Crystal; Space group; Method; Highest LO phonon frequency at Γ [cm-1]
CrLa3S6; Pnnm; ML-r2SCAN; 376
FeCaB3O7; Cmme; ML-r2SCAN; 1305
SrBaOSe; R3m; ML-r²SCAN+rVV10; 385
BiAcS3; P21/m; ML-r²SCAN+rVV10; 310
Ni2GeO4; Pnma; ML-r²SCAN+U; 825
K2CoZrO4; Pmn21; ML-r²SCAN+U; 738
Cs(VO)2(PO4)2; P21/c; ML-r²SCAN+U; 1255
NiW2O7; P21/c; ML-r2SCAN; 962
ordered Ba1.5Sr0.5MnO4; Pnnm; ML-r²SCAN+U; 719
PtTcCa2O6; P21/c; ML-r2SCAN; 719
W7Nb3Ac7Br7O33; C2; ML-r2SCAN; 889
AlCoTeO6; R3; ML-r2SCAN; 799
Er3AcS6; P21/m; ML-r2SCAN; 344
GeSb2S6; R3; ML-r²SCAN+rVV10; 374
ZnSr3O4; P63mc; ML-r2SCAN; 552
Sr3TeO6; P42/mbc; ML-r2SCAN; 741
In2Mg2SeS4; P212121; ML-r²SCAN+rVV10; 405
Bi2Ba2O2S3; C2/m; ML-r²SCAN+rVV10; 601
CsRh5S8; C2/m; ML-r²SCAN+rVV10; 390
Cu3TeSe3Cl; R3m; ML-r2SCAN; 258
MnBiSrOSe2; P21/m; ML-r2SCAN; 629
Be2FrAsH2; Cmcm; ML-r2SCAN; 1495
FeB2Cl8; C2/m; ML-r²SCAN+U+rVV10; 951
ordered Rb2GeI4.5Br1.5; P63mc; ML-r2SCAN; 235